These calculated values have been blurred a little, so none is exact

Zr_Ga–V_Ga pair carrying total charge -2 in β-Ga2O3 was studied in approximate r2SCAN (remark: r2SCAN's barrier changed by -0.36 eV from the smaller supercell to the larger, so it may not be converged in the cell's size), where its migration enthalpy (along [0 1 0]) equals 1.93 eV. Migration of interstitial Ru in TiO2 in I41/amd (anatase, charge +2) was studied in approximate r2SCAN, where its migration energy (in all three dimensions) equals 1.69 eV. Mobile interstitial Sn, q = +2 in bulk 2H-WS2 was studied in approximate r2SCAN (remark: r2SCAN's barrier changed by -0.31 eV from the smaller supercell to the larger, so it may not be converged in the cell's size), where its migration enthalpy (within the (0 0 1) plane) equals 1.3 eV. Within approximate HSE06, Ge_i in charge state 0 in fluorite CaF2 is found to have a rate-limiting migration barrier (in all three dimensions) of 0.78 eV. Migration of interstitial Ga in GeO2 in P3121 (α-quartz, charge +1) was studied in approximate r2SCAN (remark: The lowest form's or the saddle's largest moves, in the smaller cell and then in HSE06, add up to over 0.8 Å, so HSE06's value is less sure), where its energy barrier for diffusion (excluding formation) (along [0 0 1]) equals 1.21 eV. Within approximate r2SCAN, the 0 state of Ar on interstitial sites in rhombohedral LiTaO3 is found to have a migration barrier (in all three dimensions) of 2.21 eV. Within approximate r2SCAN, interstitial La atoms carrying total charge +3 in GaN (wurtzite) (remark: In r2SCAN a form with the displaced host atom further from the guest, or the host further rearranged, lies up to 0.8 eV below the lowest compact form) is found to have an activation energy for migration (within the (0 0 1) plane) of 0.81 eV. Within approximate r2SCAN, N_P bound to a nearest-neighbour P vacancy carrying total charge +1 in zinc-blende InP is found to have a migration barrier (in all three dimensions) of 2.47 eV. The O interstitial with charge 0 in SiC (4H) was studied in approximate HSE06, where its activation energy for migration (within the (0 0 1) plane) equals 3.19 eV. Within approximate r2SCAN, interstitial Cu [+1] in Y3Al5O12 in Ia-3d (garnet) is found to have a migration barrier (in all three dimensions) of 0.21 eV.